A machine-learned model estimated all of the following values to approximate the stated functional; they are not calculations or measurements. Some random noise has been added.

If surrogate DFT-HSE06 is used for Ag on Hf's site next to interstitial Ru in monoclinic HfO2 (P21/c), the resulting binding energy E_b (positive means attraction) for neutral defects is about 5.6 eV.
Evaluating the binding energy (positive if they attract) (between neutral defects) for a pair made of a Sc atom occupying a Be lattice site and a Si atom occupying an O lattice site (Sc_{Be}–Si_{O}) in wurtzite BeO (P6₃mc) with surrogate DFT-HSE06 gives 4.2 eV.
For the binding energy (positive if they attract) (between neutral defects) for the Mo-vacancy pair (MoAl–VO) in rhombohedral LaAlO3 (R-3c), the surrogate DFT-HSE06 value is 0.2 eV.
For the pairing energy (neutral pair from neutral constituents, positive if bound) for a complex of Zr-site Bi and a Hf monovacancy in ordered Hf$_{0.5}$Zr$_{0.5}$O$_{2}$ (Pc, No. 7, alloy in an ordered configuration), the surrogate DFT-HSE06 value is 3.0 eV.
The predicted binding energy (positive if they attract) (between neutral defects) for a pair made of interstitial Ru and interstitial Sc in monoclinic hafnium oxide, using surrogate DFT-HSE06, is -0.1 eV.
Evaluating the binding energy for neutral pair from neutral constituents (energy cost of separating the pair) for Al on Si's site next to Cd on Si's site in α-quartz SiO2 (P3221) with surrogate DFT-HSE06 gives 0.6 eV.
For a Ta–Au defect pair (Ta_Sn–Au_i) in cassiterite (tin dioxide), surrogate DFT-HSE06 gives the complex binding energy (neutral pair from neutral constituents, > 0 is attractive) as 1.0 eV.
Evaluating the complex binding energy for neutral pair from neutral constituents (positive = bound) for the S_i–S_O pair in beta-gallium oxide (C2/m) with surrogate DFT-HSE06 gives -0.2 eV.
For reference, the surrogate DFT-HSE06 association energy (neutral pair from neutral constituents, isolated defects minus complex) for a vacancy of Se next to W on Zn's site in zinc-blende ZnSe (F-43m) is 1.0 eV.
Applied to a Zn-site vacancy adjacent to interstitial F in zincblende zinc selenide (F-43m, #216), surrogate DFT-HSE06 gives the association energy (neutral defects, positive means attraction) as 1.7 eV.
When Fe on Si's site next to O on N's site in beta-Si3N4 (P63/m) is treated with surrogate DFT-HSE06, the binding energy of the complex for neutral defects (> 0 is attractive) is 4.9 eV.
With exchange and correlation described by surrogate DFT-HSE06, the complex binding energy (neutral defects, energy released on pairing) for the Bi(As)–O(i) center in aluminum arsenide (AlAs) is about 0.2 eV.
Method: surrogate DFT-HSE06; property: binding energy (positive if they attract) (between neutral defects); structure: the molybdenum-phosphorus pair (Mo_Si–P_O) in ZrSiO4 (I41/amd); value: 2.1 eV.
For a system consisting of an O–Ta defect pair (O_{i}–Ta_{Si}) in 4H-SiC, the surrogate DFT-HSE06 association energy for neutral defects (positive if bound) is 3.1 eV.
System: a single H atom replacing Se next to one B atom in place of a host Mo atom in 1L-MoSe2 (remark: all defects neutral); functional: surrogate DFT-HSE06; defect-pair binding energy: 1.7 eV.
In surrogate DFT-HSE06, the binding energy of the complex (positive if bound) for neutral pair from neutral constituents associated with Nb$_{\mathrm{i}}$–Sc$_{\mathrm{Al}}$ in alpha-Al$_{2}$O$_{3}$ is 1.1 eV.
Going by surrogate DFT-HSE06, the association energy (neutral defects, energy released on pairing) for a pair made of scandium incorporated on the zinc sublattice and carbon in an interstitial position in zincblende ZnTe should be 2.21 eV.
